compound & space group & case & functional & remark & result \\
\hline
Mg$_5$Ag$_4$P$_{15}$Pt$_6$Au$_2$ & P1 & - & ML-r²SCAN & - & predicted energy band gap 0.00 eV \\
Y$_6$Ni$_2$Ge$_3$Pd$_2$C$_2$ & Pc & - & ML-r²SCAN & - & formation energy per atom -0.76 eV per atom \\
a-HfO$_2$ with a largely disordered CaMg metal gate, with 2 interfacial O atoms per nm² & - & - & ML-r²SCAN & a learned potential made the glass; this method failed a lab check & effective work function (EWF) 3.29 eV \\
amorphous Ga30As22S48 & - & - & ML-r2SCAN with HSE06's shift & a learned potential made the glass; this method failed a lab check & predicted optical gap E$_{opt}$ from Tauc extrapolation 1.85 eV \\
Sc3AlN2 & P63/mmc & (10-13) surface & ML-LDA & - & γ$_{surf}$ 1.77 J/m² \\
tetragonal Sr$_2$Nb$_5$O$_9$(001)/rhombohedral CuAlO$_2$(01$\bar{1}$2) junction & - & - & ML-r2SCAN+rVV10 & this method failed a lab check & interface separation energy 1.30 J/m² \\
SrCa$_2$Se$_3$ & Immm & - & ML-HSE06 & - & predicted energy band gap 3.02 eV \\
Ti$_6$CrSb$_2$ & P$\bar{6}$2m & - & ML-r²SCAN & - & K$_0$ 112 GPa \\
Tc$_4$GeB$_3$ & I$\bar{4}$m2 & - & ML-PBEsol & - & K$_0$ 302 GPa \\
Y$_2$Ir$_3$ZnSn$_4$ & P$\bar{4}$m2 & - & ML-r²SCAN & - & predicted energy band gap 0.00 eV \\
Y$_2$N$_3$(01$\bar{1}$2) surface & R$\bar{3}$m & - & ML-r²SCAN & - & γ$_{surf}$ 0.93 J/m² \\
Ag(111)/B-terminated HfB$_2$(0001) & - & - & ML-r2SCAN+rVV10 & this method failed a lab check & work of interfacial separation per unit area 2.87 J/m² \\
amorphous Si69B29Au2 oxide & - & - & ML-r²SCAN & a learned potential made the glass & static relative permittivity 3.66 \\
Hf4RuC5 & I4/m & neutral C vacancy, C-rich & ML-r²SCAN & - & defect formation enthalpy ΔH$_f$ 0.37 eV \\
junction between In$_{0.125}$Ga$_{0.875}$As$_{0.1875}$Sb$_{0.8125}$ and In$_{0.375}$Al$_{0.625}$As$_{0.75}$P$_{0.25}$ on InAs(001) & - & - & ML-HSE06 + SOC & this method failed a lab check & conduction band lineup (In$_{0.375}$Al$_{0.625}$As$_{0.75}$P$_{0.25}$ measured from In$_{0.125}$Ga$_{0.875}$As$_{0.1875}$Sb$_{0.8125}$) 0.21 eV \\
Zr$_2$Cu$_2$Al & Cm & - & ML-revTPSS & - & formation energy per atom -0.32 eV per atom \\